Machine-learning estimates, not calculations

## P4<sub>2</sub>/m La<sub>2</sub>Pd<sub>2</sub>O<sub>5</sub> (110) on a P4<sub>2</sub>/mnm SnO<sub>2</sub> (101) substrate
surrogate r²SCAN+rVV10 results
work of separation: 1.86 J/m²

## Pm-3m SmRh (110) on a Pnma LaLuO<sub>3</sub> (100) substrate
surrogate r²SCAN+rVV10 results
remark: this method failed a lab check: work of separation
work of separation: 1.77 J/m²

## I4/mcm Hf<sub>2</sub>Ge (101) on a Fddd BaAu<sub>2</sub>P<sub>4</sub> (001) substrate
surrogate r²SCAN+rVV10 results
remark: this method failed a lab check: work of separation
work of separation: 2.92 J/m²

## Im-3m Ra (100) on a Fd-3m LaNi<sub>2</sub> (100) substrate
surrogate r²SCAN+rVV10 results
work of separation: 1.38 J/m²

## Pm-3m LaPb<sub>3</sub> (100) on an I-42m Zr<sub>3</sub>GeO<sub>8</sub> (001) substrate
surrogate r²SCAN+rVV10 results
remark: this method failed a lab check: work of separation
work of separation: 1.81 J/m²

## Pd (111) in contact with LaOCl (001)
surrogate r²SCAN+rVV10 results
remark: this method failed a lab check: a work of adhesion's change between two substrates
work of separation: 0.72 J/m²

## Fm-3m LaMg<sub>3</sub> (100) on a Pnma MoO<sub>3</sub> (100) substrate
surrogate r²SCAN+rVV10 results
remark: this method failed a lab check: work of separation
work of separation: 4.76 J/m²

## Pnma SrTa2O6(001) on P4/nmm SnO(001)
surrogate r²SCAN+rVV10 results
work of separation: 0.4 J/m²

## I4/mmm In (110) on a P4<sub>2</sub>/mnm MnO<sub>2</sub> (110) substrate
surrogate r²SCAN+rVV10 results
remark: this method failed a lab check: work of separation
work of separation: 1.63 J/m²

## Pm-3m VRh<sub>3</sub> (100) on a Pm-3m SrHg (100) substrate
surrogate r²SCAN+rVV10 results
work of separation: 3.06 J/m²

## I4/mmm Hf<sub>3</sub>Te<sub>2</sub> (001) on an I4<sub>1</sub>/a SrZnF<sub>4</sub> (001) substrate
surrogate r²SCAN+rVV10 results
remark: this method failed a lab check: work of separation
work of separation: 0.44 J/m²

## Ir (001) in contact with SrF<sub>2</sub> (110)
surrogate r²SCAN+rVV10 results
remark: this method failed a lab check: a work of adhesion's change between two substrates
work of separation: 0.58 J/m²

## Fm-3m Co<sub>2</sub>FeAl (110) on a C2/c Cu<sub>6</sub>Sn<sub>5</sub> (100) substrate
surrogate r²SCAN+rVV10 results
work of separation: 2.78 J/m²

## Fd-3m YRh<sub>2</sub> (110) on a Fd-3m Ca<sub>2</sub>Ta<sub>2</sub>O<sub>7</sub> (110) substrate
surrogate r²SCAN+rVV10 results
remark: this method failed a lab check: work of separation
work of separation: 1.19 J/m²

## Im-3m Cs (110) on a Pnma NdRhO<sub>3</sub> (100) substrate
surrogate r²SCAN+rVV10 results
remark: this method failed a lab check: work of separation
work of separation: 1.54 J/m²

## P63/mmc Cd(10-10) on P42/mnm IrO2(101)
surrogate r²SCAN+rVV10 results
work of separation: 1.84 J/m²

## P-3m1 Li<sub>2</sub>CeP<sub>2</sub> (10-11) on a P2<sub>1</sub>/m V<sub>2</sub>O<sub>5</sub> (001) substrate
surrogate r²SCAN+rVV10 results
work of separation: 0.94 J/m²

## Pnnm Zr<sub>2</sub>Se (110) on a Pbam Pb<sub>3</sub>O<sub>4</sub> (100) substrate
surrogate r²SCAN+rVV10 results
remark: this method failed a lab check: work of separation
work of separation: 4.33 J/m²

## R-3m Bi (01-12) on an I4/mcm Ta<sub>5</sub>Ge<sub>3</sub> (110) substrate
surrogate r²SCAN+rVV10 results
work of separation: 2.14 J/m²

## F-43m BeSe (110) on a C2/m Ga<sub>2</sub>O<sub>3</sub> (100) substrate
surrogate r²SCAN+rVV10 results
work of separation: 0.28 J/m²

## P-3m1 CaMg<sub>2</sub>N<sub>2</sub> (10-11) on a Fm-3m HoN (100) substrate
surrogate r²SCAN+rVV10 results
work of separation: 1.52 J/m²

## Cmcm Fe<sub>3</sub>Al<sub>2</sub>Si<sub>4</sub> (010) on a C2/m SrBi<sub>2</sub>O<sub>4</sub> (100) substrate
surrogate r²SCAN+rVV10 results
remark: this method failed a lab check: work of separation
work of separation: 1.14 J/m²

## P6<sub>3</sub>/mmc Ti (10-11) on a P-6m2 NbN (10-10) substrate
surrogate r²SCAN+rVV10 results
work of separation: 4.57 J/m²

## Fm-3m Ir(110) on P42/mnm ZnF2(110)
surrogate r²SCAN+rVV10 results
remark: this method failed a lab check: work of separation
work of separation: 0.91 J/m²